tetragonal KS9 [P-4c2, No. 116] / ML-DD-RSH-CAM with spin-orbit coupling / estimated band-gap energy 3.74 eV
tetragonal Na12Hf12Mn3HgRu4O48 [P4mm, No. 99] / ML-HSE06 / estimated band-gap energy 1.14 eV